## (20-1) monoclinic Nb3Tl2Zn2 surface in #10
ML-DFT-r2SCAN results
E_ads(H) from r2SCAN: -0.51 eV

## MnFe14Al in Cmmm, (100) surface
an ML model of the study of adsorption in HSE06 (starting from r2SCAN's structures) results
HSE06-calculated hydrogen adsorption energy ΔE_H: -0.87 eV

## (100) triclinic P16Ti2V9 surface in #2
ML-DFT-r2SCAN results
E_ads(O) from r2SCAN: -0.91 eV

## (10-12) hexagonal Co3GeSr2 surface in #194
an ML model of the study of adsorption in HSE06 (starting from r2SCAN+rVV10's structures) results
E_ads of CO (HSE06): -2.25 eV

## MgAl2Ag3 in R-3c, (11-20) surface
an ML model of the study of adsorption in HSE06+D4 (starting from r2SCAN+rVV10's structures) results
HSE06-D4 E_ad of H: -0.19 eV

## (111) tetragonal CuPt surface in #123
ML-RPBE results
RPBE-calculated adsorption energy E_ads for OH: 0.57 eV

## (110) cubic BHf surface in #225
ML-DFT-r2SCAN results
E_ads(O) from r2SCAN: -3.04 eV

## (100) monoclinic Cr2NbSe4 surface in #12
ML-RPBE results
RPBE-calculated adsorption energy E_ads for OH: -0.41 eV